Estimated by a model fitted to DFT

Compound  Functional  Ideal work of separation (W$_{sep}$) [J/m²]
Pt(100) grown on Zr$_3$Al$_3$C$_5$(0001)  ML-predicted r2SCAN+rVV10  4.8